{"formula": "monoclinic LiCo2P3O10", "sg": "P2_1/m, monoclinic", "xc": "ML-r²SCAN+U", "transverse elastic wave velocity vt [km s⁻¹]": 3.72}
{"formula": "monoclinic C10H10LiSO3", "sg": "C2, monoclinic", "xc": "ML-r²SCAN+rVV10", "transverse elastic wave velocity vt [km s⁻¹]": 1.85}
{"formula": "SrSc2Mo2Sb", "sg": "P4/nmm", "xc": "ML-r²SCAN", "transverse elastic wave velocity vt [km s⁻¹]": 2.56}
{"formula": "orthorhombic CsScSe3", "sg": "Pnma, orthorhombic", "xc": "ML-r²SCAN+rVV10", "transverse elastic wave velocity vt [km s⁻¹]": 1.76}
{"formula": "Ca4Rh7Sb6", "sg": "Im-3m", "xc": "ML-r²SCAN", "transverse elastic wave velocity vt [km s⁻¹]": 2.86}
{"formula": "monoclinic Te6H6Bi6", "sg": "P2_1/c, monoclinic", "xc": "ML-r²SCAN+rVV10", "transverse elastic wave velocity vt [km s⁻¹]": 1.179}
{"formula": "tetragonal BaTiCo4Ge4", "sg": "P4/mmm, tetragonal", "xc": "ML-r²SCAN", "transverse elastic wave velocity vt [km s⁻¹]": 2.70}
{"formula": "monoclinic Ba3Ti4Rh2N3", "sg": "P2_1/m, monoclinic", "xc": "ML-r²SCAN+rVV10", "transverse elastic wave velocity vt [km s⁻¹]": 2.26}
{"formula": "Sc24IrRh7", "sg": "Cmcm", "xc": "ML-r²SCAN", "transverse elastic wave velocity vt [km s⁻¹]": 2.38}
{"formula": "monoclinic Ni3AuGe4", "sg": "Pm, monoclinic", "xc": "ML-r²SCAN", "transverse elastic wave velocity vt [km s⁻¹]": 2.44}
{"formula": "tetragonal Mg8PdAg2", "sg": "I4/mmm, tetragonal", "xc": "ML-r²SCAN", "transverse elastic wave velocity vt [km s⁻¹]": 2.63}
{"formula": "La16CuIr", "sg": "C2", "xc": "ML-r²SCAN", "transverse elastic wave velocity vt [km s⁻¹]": 1.42}
{"formula": "tetragonal CaAg2P4O12", "sg": "P4/nbm, tetragonal", "xc": "ML-r²SCAN", "transverse elastic wave velocity vt [km s⁻¹]": 2.84}
{"formula": "Cu2NaF8", "sg": "P-1", "xc": "ML-r²SCAN", "transverse elastic wave velocity vt [km s⁻¹]": 1.80}
{"formula": "Sr2HfZrSb4", "sg": "P2/m", "xc": "ML-r²SCAN", "transverse elastic wave velocity vt [km s⁻¹]": 2.26}
{"formula": "Mn9Nb3Ni2Ir6Ru4", "sg": "Pm", "xc": "ML-r²SCAN", "transverse elastic wave velocity vt [km s⁻¹]": 2.91}
{"formula": "tetragonal PrMo2GaAs", "sg": "P4/nmm, tetragonal", "xc": "ML-r²SCAN", "transverse elastic wave velocity vt [km s⁻¹]": 2.64}
{"formula": "tetragonal RbPt4Si4", "sg": "I4/m, tetragonal", "xc": "ML-r²SCAN", "transverse elastic wave velocity vt [km s⁻¹]": 2.23}
{"formula": "monoclinic NbVO4", "sg": "P2/c, monoclinic", "xc": "ML-r²SCAN+U", "transverse elastic wave velocity vt [km s⁻¹]": 3.91}
{"formula": "Ba7In(MnO3)6", "sg": "F-43m", "xc": "ML-r²SCAN", "transverse elastic wave velocity vt [km s⁻¹]": 3.00}
{"formula": "trigonal Mn2Ni9Zn", "sg": "P-31m, trigonal", "xc": "ML-r²SCAN", "transverse elastic wave velocity vt [km s⁻¹]": 3.26}
{"formula": "rhombohedral Zr3N2", "sg": "R-3c, rhombohedral", "xc": "ML-r²SCAN", "transverse elastic wave velocity vt [km s⁻¹]": 4.22}
{"formula": "monoclinic Sc4Rh2Cu3", "sg": "C2/m, monoclinic", "xc": "ML-r²SCAN", "transverse elastic wave velocity vt [km s⁻¹]": 2.44}
{"formula": "MoCrN2", "sg": "P63/mmc", "xc": "ML-r²SCAN", "transverse elastic wave velocity vt [km s⁻¹]": 4.74}
{"formula": "tetragonal Sc2RuRe", "sg": "P4/mmm, tetragonal", "xc": "ML-r²SCAN", "transverse elastic wave velocity vt [km s⁻¹]": 2.48}
{"formula": "triclinic TaSe2Cl2", "sg": "P-1, triclinic", "xc": "ML-r²SCAN+rVV10", "transverse elastic wave velocity vt [km s⁻¹]": 1.70}
{"formula": "KAs9IrPb4S25", "sg": "C222", "xc": "ML-r²SCAN+rVV10", "transverse elastic wave velocity vt [km s⁻¹]": 1.66}
{"formula": "monoclinic Ba3Li2In3", "sg": "Cm, monoclinic", "xc": "ML-r²SCAN", "transverse elastic wave velocity vt [km s⁻¹]": 1.55}
{"formula": "trigonal Mg5AgIn4", "sg": "P-3, trigonal", "xc": "ML-r²SCAN", "transverse elastic wave velocity vt [km s⁻¹]": 1.59}
{"formula": "Pb3Mn2HfO9", "sg": "P-3m1", "xc": "ML-r²SCAN+U", "transverse elastic wave velocity vt [km s⁻¹]": 2.81}
{"formula": "Pb2CuUS5", "sg": "P-1", "xc": "ML-r²SCAN+rVV10", "transverse elastic wave velocity vt [km s⁻¹]": 1.67}
{"formula": "cubic copper germanium telluride", "sg": "P2_13, cubic", "xc": "ML-r²SCAN", "transverse elastic wave velocity vt [km s⁻¹]": 1.98}